Estimates for ideal, clean interfaces

Q: What does ML-r2SCAN+rVV10 give for cubic Ca (111) on top of orthorhombic Ti9Se2 (100)?
A: The ideal work of separation is 1.83 J/m^2.

Task: estimate the ML-r2SCAN+rVV10 result for β-Ta2N (0001) on top of B2 NdZn (110).
Answer: ideal work of separation 3.39 J/m^2

Q: What does ML-r2SCAN+rVV10 give for tetragonal BaHfN2 (001) on top of orthorhombic FeP2 (101)?
A: The ideal work of separation is 1.18 J/m^2.

Q: What does ML-r2SCAN+rVV10 give for rhombohedral RhF3 (01-12) on top of hexagonal AlN (11-20)?
A: The ideal work of separation is 2.59 J/m^2.

Task: estimate the ML-r2SCAN+rVV10 result for cubic RhSi (110) on top of tetragonal ZrAl3 (001).
Answer: ideal work of separation 2.75 J/m^2

Task: estimate the ML-r2SCAN+rVV10 result for orthorhombic ScSi (001) on top of cubic LaNi2 (111).
Answer: ideal work of separation 2.08 J/m^2

Task: estimate the ML-r2SCAN+rVV10 result for cubic TiC (100) on top of tetragonal SrHCl (001) (remark: this method failed a lab check: work of separation).
Answer: ideal work of separation 0.28 J/m^2

Task: estimate the ML-r2SCAN+rVV10 result for Fm-3m Mg2Sn(111) on P-3m1 SrMg2Bi2(0001).
Answer: ideal work of separation 1.31 J/m^2

Task: estimate the ML-r2SCAN+rVV10 result for P4/nmm BiOBr(001) on Fd-3m ZnAl2O4(100).
Answer: ideal work of separation 0.84 J/m^2

Q: What does ML-r2SCAN+rVV10 give for C2 Ni5Ge3(100) on C2/c Y2SiO5(10-1) (remark: this method failed a lab check: work of separation)?
A: The ideal work of separation is 1.37 J/m^2.

Task: estimate the ML-r2SCAN+rVV10 result for anosovite-type Ta3N5 (001) on top of rhombohedral RbNdSe2 (0001).
Answer: ideal work of separation 0.54 J/m^2

Task: estimate the ML-r2SCAN+rVV10 result for cubic LaPd3 (100) on top of rhombohedral RbHoSe2 (0001) (remark: this method failed a lab check: work of separation).
Answer: ideal work of separation 0.49 J/m^2

Task: estimate the ML-r2SCAN+rVV10 result for orthorhombic MoGe2 (001) on top of trigonal Ta2C (01-11).
Answer: ideal work of separation 3.71 J/m^2

Q: What does ML-r2SCAN+rVV10 give for orthorhombic PtSi (101) on top of cubic PbF2 (111) (remark: this method failed a lab check: work of separation)?
A: The ideal work of separation is 0.7 J/m^2.

Task: estimate the ML-r2SCAN+rVV10 result for tetragonal BaMoO4 (101) on top of cubic RbI (110).
Answer: ideal work of separation 0.45 J/m^2

Task: estimate the ML-r2SCAN+rVV10 result for tetragonal CrO2 (101) on top of fluorite-type PtIn2 (111).
Answer: ideal work of separation 1.36 J/m^2

Q: What does ML-r2SCAN+rVV10 give for rhombohedral Ti8C5 (0001) on top of cubic YIr2 (111)?
A: The ideal work of separation is 4.09 J/m^2.

Q: What does ML-r2SCAN+rVV10 give for tetragonal CuAl2 (110) on top of hexagonal SrAg5 (11-21)?
A: The ideal work of separation is 1.91 J/m^2.

Q: What does ML-r2SCAN+rVV10 give for Pm-3m TiIr3(110) on Pnma LaGaO3(001) (remark: this method failed a lab check: work of separation)?
A: The ideal work of separation is 2.56 J/m^2.

Task: estimate the ML-r2SCAN+rVV10 result for Fm-3m Al(111) on I41md NbP(103).
Answer: ideal work of separation 2.1 J/m^2

Q: What does ML-r2SCAN+rVV10 give for Na(110) on B2O3(01−11) (trigonal boria structure) (remark: this method failed a lab check: a work of adhesion's change between two substrates)?
A: The ideal work of separation is 0.46 J/m^2.

Q: What does ML-r2SCAN+rVV10 give for tetragonal Nb5Si3 (101) on top of face-centered cubic Pd (111)?
A: The ideal work of separation is 4.58 J/m^2.

Q: What does ML-r2SCAN+rVV10 give for cubic ZrIr3 (111) on top of hexagonal Tb (0001)?
A: The ideal work of separation is 4.2 J/m^2.

Q: What does ML-r2SCAN+rVV10 give for cubic Li2AgSb (110) on top of monoclinic GdNbO4 (110)?
A: The ideal work of separation is 0.98 J/m^2.

Q: What does ML-r2SCAN+rVV10 give for monoclinic TaSe3 (10-1) on top of trigonal BaZnO2 (10-10) (remark: this method failed a lab check: work of separation)?
A: The ideal work of separation is 0.41 J/m^2.

Q: What does ML-r2SCAN+rVV10 give for orthorhombic Mg2SiO4 (100) on top of orthorhombic Ca2SnO4 (010)?
A: The ideal work of separation is 1.93 J/m^2.

Task: estimate the ML-r2SCAN+rVV10 result for P63/mmc Tl(0001) on P63/mmc Ti(10-10).
Answer: ideal work of separation 2.19 J/m^2

Task: estimate the ML-r2SCAN+rVV10 result for tetragonal CuAu (110) on top of orthorhombic YGe (001).
Answer: ideal work of separation 2.48 J/m^2

Q: What does ML-r2SCAN+rVV10 give for Im-3m Na(100) on P4mm BaTiO3(100) (remark: this method failed a lab check: work of separation)?
A: The ideal work of separation is 1.51 J/m^2.

Q: What does ML-r2SCAN+rVV10 give for hexagonal WN (10-10) on top of B2 ThTe (110)?
A: The ideal work of separation is 2.39 J/m^2.

Task: estimate the ML-r2SCAN+rVV10 result for tetragonal Ca4Sb2O (001) on top of tetragonal BaHI (001).
Answer: ideal work of separation 0.44 J/m^2

Q: What does ML-r2SCAN+rVV10 give for orthorhombic VB (010) on top of cubic Mg3NF3 (100) (remark: this method failed a lab check: work of separation)?
A: The ideal work of separation is 3.23 J/m^2.